Machine-learning estimates, not calculations

Co₂MnGe(110) [Fm-3m]/Hf₂S(10-10) [P6₃/mmc] stack by estimated r²SCAN+rVV10 => separation work 2.8 J/m2
In(101) on LiAlO2(100) (γ-LiAlO2 structure) by estimated r²SCAN+rVV10 (remark: this method failed a lab check: a work of adhesion's change between two substrates) => ideal work of separation (W_sep) 0.4 J/m2
LiCoO₂(0001) [R-3m]/PbSe(111) [Fm-3m] stack by estimated r²SCAN+rVV10 => separation work 0.8 J/m2
TaTe₄(100) [P4/mcc]/KBr(100) [Fm-3m] stack by estimated r²SCAN+rVV10 (remark: this method failed a lab check: work of separation) => separation work 0.2 J/m2
SnSe₂(0001) [P-3m1]/Li₂Te(111) [Fm-3m] stack by estimated r²SCAN+rVV10 => separation work 0.4 J/m2
VB₂(10-11) [P6/mmm]/Ru(0001) [P6₃/mmc] stack by estimated r²SCAN+rVV10 => separation work 4.4 J/m2
SrSnO₃(101) [Pnma]/ThOS(001) [P4/nmm] stack by estimated r²SCAN+rVV10 => separation work 1 J/m2
Li₃Sb(111) [Fm-3m]/MgAl₂C₂(0001) [P-3m1] stack by estimated r²SCAN+rVV10 => separation work 0.9 J/m2